A fitted model's guesses (not first-principles results):

ML-r²SCAN gives Sr2AgK3In4 [P-4m2] a bare Drude plasma energy of 2.54 eV.
ML-r²SCAN gives Li$_{3}$Hf$_{5}$Ta$_{2}$Fe$_{2}$Pd$_{3}$ [#187] a bare Drude plasma energy of 2.85 eV.
ML-r²SCAN gives SAg$_{4}$Sb$_{3}$ [#123] a bare Drude plasma energy of 4.72 eV.
ML-r²SCAN gives BiRu2 [Fd-3m] a bare Drude plasma energy of 3.86 eV.
ML-r²SCAN gives Y$_{2}$Rh$_{4}$Zn$_{3}$ [#64] a bare Drude plasma energy of 2.82 eV.
ML-r²SCAN predicts that CrCoPd [#107] has a bare Drude plasma energy of 3.62 eV.
ML-r²SCAN predicts that ordered Sr$_{1.5}$Ca$_{1.5}$Zn$_{2}$Rh$_{4}$ [#12] has a bare Drude plasma energy of 2.50 eV.
ML-r²SCAN predicts that Ti$_{5}$Al$_{3}$ [#193] has a bare Drude plasma energy of 2.04 eV.
ML-r²SCAN gives Rh5MnZn2 [I4/mmm] a bare Drude plasma energy of 3.63 eV.
ML-r²SCAN+rVV10 gives Sr$_{3}$La$_{6}$GaP$_{2}$C$_{3}$ [#123] a bare Drude plasma energy of 1.99 eV.
ML-r²SCAN predicts that Hf$_{3}$Ti$_{10}$Mn$_{3}$Te$_{4}$N$_{5}$ [#160] has a bare Drude plasma energy of 1.98 eV.
ML-r²SCAN gives SmMgSn [#10] a bare Drude plasma energy of 2.77 eV.
ML-r²SCAN gives Co5GaSb2 [P63mc] a bare Drude plasma energy of 2.48 eV.
ML-r²SCAN gives CoNi$_{2}$In$_{3}$ [#65] a bare Drude plasma energy of 4.62 eV.
ML-r²SCAN predicts that Ti$_{3}$NbGa [#11] has a bare Drude plasma energy of 2.19 eV.
ML-r²SCAN gives Ti$_{4}$AgC$_{3}$ [#194] a bare Drude plasma energy of 2.93 eV.
ML-r²SCAN gives MgFe$_{3}$Pd$_{4}$ [#47] a bare Drude plasma energy of 5.28 eV.
ML-r²SCAN predicts that NdPdGe$_{2}$ [#63] has a bare Drude plasma energy of 4.62 eV.
ML-r²SCAN predicts that the titanium manganese carbide Ti₃MnC [P4/nmm] has a bare Drude plasma energy of 2.71 eV.
ML-r²SCAN predicts that CrNiIr2 [P4/mmm] has a bare Drude plasma energy of 6.29 eV.
ML-r²SCAN predicts that Cu$_{4}$Zn$_{2}$AlSn [#123] has a bare Drude plasma energy of 7.81 eV.
ML-r²SCAN predicts that HfNi$_{7}$Rh [#129] has a bare Drude plasma energy of 3.66 eV.
ML-r²SCAN gives Ta$_{2}$CuP [#71] a bare Drude plasma energy of 3.49 eV.
ML-r²SCAN+rVV10 gives Ba9Zn9Cu4Sb17 [R3m] a bare Drude plasma energy of 2.16 eV.
ML-r²SCAN predicts that AsAu$_{8}$Se [#47] has a bare Drude plasma energy of 4.82 eV.
ML-r²SCAN gives Sc$_{6}$In$_{2}$Sn [#194] a bare Drude plasma energy of 1.83 eV.
ML-r²SCAN gives Y$_{2}$ScPt$_{4}$Ge$_{3}$ [#115] a bare Drude plasma energy of 3.39 eV.
ML-r²SCAN gives Ca2MgPt2 [Immm] a bare Drude plasma energy of 4.93 eV.
ML-r²SCAN gives Ni$_{4}$NbCu$_{5}$ [#123] a bare Drude plasma energy of 4.74 eV.
ML-r²SCAN predicts that Ca3Fe4Si4 [I-43m] has a bare Drude plasma energy of 1.56 eV.
ML-r²SCAN+rVV10 gives K$_{2}$Sc$_{2}$Sb$_{2}$Se [#139] a bare Drude plasma energy of 1.49 eV.
ML-r²SCAN predicts that ZnPt$_{2}$Rh$_{6}$O$_{12}$ [#125] has a bare Drude plasma energy of 2.44 eV.